Crystal; Symmetry; Case; Functional; Remark; Result
tungsten technetium silicide (WTc₄Si₃); I4/mcm, #140; (112) face; ML-r²SCAN; -; work function Φ 4.55 eV
barium copper oxide (BaCuO₂); Cmcm, #63; (101) face; ML-r²SCAN; -; E_surf 0.68 J/m^2
amorphous SiO₂/HfO₂ with a mixed-oxide dipole layer (50% Nd, 50% Mg); -; -; ML-r²SCAN; "a learned potential made the glass; this method failed a lab check; the HfO2 is largely crystalline"; shift in threshold voltage -0.487 V
ZrRuSi/GaN (0001) interface; -; -; ML-r²SCAN; -; interfacial energy 0.42 J/m^2
Pt-Zn-In compound PtZnIn₄; P4/mmm, #123; (001) face; ML-r²SCAN; -; work function Φ 4.11 eV
Ba3Lu2Cu2PtO10; C2/m; -; ML-r²SCAN and HSE06; -; εs 14.4
rhombohedral NaInS₂ (101̄4)/tetragonal FeF₂ (110) stack; -; -; ML-r²SCAN+rVV10 with HSE06 band edges; -; valence band discontinuity ΔEv (positive if higher in NaInS₂) -0.78 eV
ErSb/CdS (0001) interface; -; -; ML-r²SCAN; -; interfacial energy -1.28 J/m^2
potassium indium molybdenum oxide (KInMo₂O₈); P3̄m1, #164; -; ML-r²SCAN; -; conduction-band effective mass 5.5 m0
MgNiS₂O₈; R3̄, #148; calculated at 300 K; ML-r²SCAN+U; -; κ_lat without phonon-isotope scattering 6.1 W/(m K)
rhodium vanadium telluride (RhVTe₂); P2₁/m, #11; -; ML-r²SCAN; -; orientation-averaged linear expansion coefficient α(300 K) 13.6 ppm/K
barium titanium oxide (Ba₂TiO₄); I4/mmm, #139; -; ML-r²SCAN; without LO-TO splitting; top zone-centre optical mode 500 cm^-1
IrO₂ (110)/ML h-BN; -; -; ML-r²SCAN+rVV10; -; work of separation without relaxation 0.70 J/m^2
Mg-Zn-Sn compound MgZnSn; P6₃mc, #186; neutral Sn vacancy defect, under tin-rich conditions; ML-r²SCAN; -; formation enthalpy 1.03 eV
Cu-Au compound Cu₂₃Au₁₇; P1, #1; (010) face; ML-RPBE; -; E_surf 0.81 J/m^2
Hf8Si4C3; Fm-3; -; ML-r²SCAN; -; orientation-averaged linear expansion coefficient α(300 K) 6.7 ppm/K
strontium cobalt tantalum oxide (Sr₂CoTaO₆); Fm3̄m, #225; Sb substituting for O; ML-r²SCAN with HSE06 band edges; further charges may be stable; acceptor ionization energy (0/-) 2.84 eV
titanium iridium tantalum oxide (Ti₈IrTaO₂₀); I4̄, #82; (103) face, from the bulk band edges; ML-r²SCAN; -; ionization energy 6.04 eV
fresnoite (TiBa₂Si₂O₈); -; C substituting for O; ML-DD-RSH-CAM; further charges may be stable; acceptor ionization energy (0/-) 4.90 eV
magnesium telluride (MgTe); P6₃/mmc, #194; Li substituting for Mg; ML-HSE06; further charges may be stable; acceptor ionization energy (0/-) 0.00 eV
RhBi₂/CdTe (001) interface; -; -; ML-r²SCAN with HSE06 band edges; this method failed a lab check; electron injection barrier 0.44 eV
Ba3TiNbVO10; Pc; -; ML-r²SCAN; -; valence-band hole effective mass 3.9 m0
amorphous Nb57Pt43 oxide; -; -; ML-r²SCAN; a learned potential made the glass; static relative permittivity εr 20.4
Hf6NiTe2; P-62m; Ni and Te on each other's sites, charge: 0; ML-r²SCAN; -; formation energy of a close antisite pair 2.24 eV
a-Al₂O₃ covered by largely disordered Pb₃Ti; -; -; ML-r²SCAN; "a learned potential made the glass; this method failed a lab check"; effective gate work function φm,eff 3.91 eV
AgRhC₂O₆; R3m, #160; -; ML-HSE06; -; estimated bandgap 3.47 eV
Bi₂Eu₃Sb₂S₉; Pnma, #62; neutral Eu vacancy defect, under europium-rich conditions; ML-r²SCAN+rVV10; -; formation enthalpy 4.28 eV
cesium manganese magnesium selenide (Cs₂MnMg₂Se₄); C2/m, #12; -; ML-HSE06; -; estimated bandgap 3.09 eV
amorphous SiO2/HfO2 with an oxide layer of 75% Ba and 25% Ge; -; -; ML-r²SCAN; "a learned potential made the glass; this method failed a lab check; the HfO2 is largely crystalline"; shift in threshold voltage -1.127 V
GeO₂; P3₁21, #152; Hf substituting for Ge; ML-HSE06; further charges may be stable; (+/0) charge transition level above the VBM 0.78 eV
calcium manganese hafnium fluoride (Ca₇MnHf₈F₄₈); R3̄, #148; -; ML-PBE0; -; estimated bandgap 7.11 eV
monoclinic CoGe (001)/zinc-blende BeTe (110) Schottky contact; -; -; ML-r²SCAN+rVV10 with HSE06 band edges; this method failed a lab check; electron injection barrier 1.50 eV